Q: What does ML-DFT (r2SCAN) give for the (0001) surface of SrBe2Sb2 in P-3m1 (from the bulk band edges)?
A: The VBM depth below vacuum is 4.5 eV.

Task: estimate the ML-r2SCAN+rVV10 result for triclinic Zn$_2$In$_4$CuAgSe$_8$($\bar{1}$11) surface in P1, no. 1 (from the bulk band edges).
Answer: VBM depth below vacuum 5.3 eV

Q: What does ML-DFT (r2SCAN) give for triclinic K$_6$FeSi$_8$(001) surface in P$\bar{1}$, no. 2 (from the bulk band edges)?
A: The VBM depth below vacuum is 2.3 eV.

Q: What does ML-r2SCAN+U give for tetragonal CrFeRuO$_6$(110) surface in P4$_2$nm, no. 102 (from the bulk band edges)?
A: The VBM depth below vacuum is 6.5 eV.

Task: estimate the ML-hybrid DFT (HSE06) result for trigonal SrRu$_2$O$_6$(0001) surface in P$\bar{3}$1m, no. 162 (from the bulk band edges).
Answer: VBM depth below vacuum 4.7 eV

Task: estimate the ML-hybrid DFT (HSE06) result for the (01-12) surface of Ba5Ta4O15 in P-3m1 (from the bulk band edges).
Answer: VBM depth below vacuum 6.3 eV

Q: What does ML-hybrid DFT (HSE06) give for orthorhombic strontium magnesium fluoride(110) surface in Cmc2$_1$, no. 36 (from the bulk band edges)?
A: The VBM depth below vacuum is 9.2 eV.

Task: estimate the ML-hybrid DFT (HSE06) result for monoclinic ZnAu$_2$F$_8$(010) surface in P2$_1$/c, no. 14 (from the bulk band edges).
Answer: VBM depth below vacuum 10.7 eV

Q: What does ML-hybrid DFT (HSE06) give for monoclinic BaZr(AsO$_4$)$_2$(132) surface in C2, no. 5 (from the bulk band edges)?
A: The VBM depth below vacuum is 8.9 eV.

Task: estimate the ML-DFT (r2SCAN) result for the (101) surface of DyP5 in P21/m (from the bulk band edges) (remark: 4f levels left out).
Answer: VBM depth below vacuum 5.4 eV

Q: What does ML-DFT (r2SCAN) give for trigonal BaSr$_2$MgGe$_2$O$_8$(0001) surface in P$\bar{3}$m1, no. 164 (from the bulk band edges)?
A: The VBM depth below vacuum is 5.4 eV.

Q: What does ML-hybrid DFT (HSE06) give for rhombohedral GdHBrF(01$\bar{1}$8) surface in R$\bar{3}$m, no. 166 (from the bulk band edges)?
A: The VBM depth below vacuum is 7.2 eV.